Surrogate-model predictions for materials that may not exist (not calculations)

ML-r²SCAN gives trigonal C4Ga4GeHfNb6Zn2 in P3m1, trigonal a width of the hyperbolic frequency range of 0.000 eV. ML-r²SCAN gives rhombohedral As2SrZr in R-3m, rhombohedral a minimum unscreened ħω_p over polarizations of 1.69 eV. ML-r²SCAN gives orthorhombic LaPd4Sb in Cmmm, orthorhombic a position of the lowest plasmon resonance of 11.1 eV. ML-r²SCAN predicts that Sr6Au2P in P21/c has a product of bulk resistivity and mean free path (ρ_0λ) along the optimal axis of 41.0 ×10⁻¹⁶ Ω m². ML-r²SCAN predicts that monoclinic Ge6Na6S2Se9Tl4 in P21/c, monoclinic has an atomic volume of 26.7 Å³/atom. ML-r2SCAN+rVV10 predicts that tetragonal As2Mg in I4122, tetragonal has a m_h* (ab plane) of 0.77 mₑ. ML-r2SCAN+U predicts that triclinic FeMn4NaO12W2 in P1, triclinic has a mass density of 6.33 g/cm^3. ML-r²SCAN predicts that orthorhombic Ba2RhRu in Amm2, orthorhombic has an atomization energy per atom of 4.02 eV/atom.